1. CaPoO$_3$ in R$\bar{3}$: ML-HSE06 hybrid DFT ΔE$_f$ -1.78 eV atom⁻¹